These calculated values have been blurred a little, so none is exact.

For the vacancy–N complex (V$_{Ga}$–N$_{O}$) in monoclinic InGaZnO$_{4}$ (indium gallium zinc oxide) (P2/m, no. 10, chemically ordered alloy) (remark: the host may rearrange around N_O–v_Ga(+2); the host may rearrange around N_O–v_Ga(+1)), approximate HSE06 hybrid DFT gives the double donor level (2+/+) below E$_{c}$ as 0.55 eV.
System: Y on Zr's site next to interstitial H in HfZrO4 (Pc, an ordered alloy); functional: approximate HSE06 hybrid DFT; donor level (+/0) below E$_{c}$: about 4.8 eV.
The transition level (0/2-) below E$_{c}$ for the Ge–Ge complex (Ge$_{Zr}$–Ge$_{Zr}$) in monoclinic zirconium(IV) oxide, according to approximate HSE06 hybrid DFT, is 1.40 eV.
The acceptor level (0/-) below E$_{c}$ obtained with approximate HSE06 hybrid DFT for the N–Mn complex (N$_{i}$–Mn$_{Ga}$) in GaN (gallium mononitride) is about 0.76 eV.
With approximate HSE06 hybrid DFT, the triple donor level (3+/2+) below E$_{c}$ for the N–Ga complex (N$_{O}$–Ga$_{Zr}$) in monoclinic zirconium(IV) oxide (P2$_{1}$/c, no. 14) is about 3.64 eV.
For the H–B complex (H$_{i}$–B$_{C}$) in diamond (carbon), the acceptor level (0/-) below E$_{c}$ at the approximate HSE06 hybrid DFT level of theory is about 0.9 eV.
Note on a N-on-O substitution in ferroelectric orthorhombic hafnium(IV) oxide: double donor level (2+/+) below E$_{c}$ with approximate HSE06 hybrid DFT is 4.54 eV.
Property: double donor level (2+/+) below E$_{c}$; system: the K–C complex (K$_{i}$–C$_{Si}$) in alpha-quartz silicon(IV) oxide (P3$_{2}$21, no. 154); approximate HSE06 hybrid DFT value: 7.27 eV.
For the Zn–Zn complex (Zn$_{Al}$–Zn$_{Al}$) in alpha-aluminum(III) oxide (R$\bar{3}$c, no. 167), the double acceptor level (-/2-) below E$_{c}$ expected from approximate HSE06 hybrid DFT is 6.48 eV.
Question: For the vacancy–C complex (V$_{O}$–C$_{Al}$) in α-aluminum(III) oxide (R$\bar{3}$c, no. 167) (remark: a lower state of C_Al–v_O(+4) may be missing; C_Al–v_O(+4) may not be converged; C_Al–v_O(+3) may not be converged; C_Al–v_O can rearrange into a lower defect), what is the transition level (4+/3+) below E$_{c}$ in approximate HSE06 hybrid DFT? Answer: about 8.44 eV.
We report the approximate HSE06 hybrid DFT transition level (3-/4-) below E$_{c}$ for a Si-site vacancy next to a vanadium-on-Si substitution in 4H-carborundum (remark: vanadium_Si–v_Si(-4) may not be converged; vanadium_Si–v_Si can rearrange into a lower defect) as about 0.17 eV.
For Nb on Zr's site next to interstitial O in monoclinic ZrO2 (P21/c) (remark: Nb_Zr–O_i(+1) is lower with its parts further apart), approximate HSE06 hybrid DFT gives the double donor level (2+/+) below E$_{c}$ as about 4.10 eV.
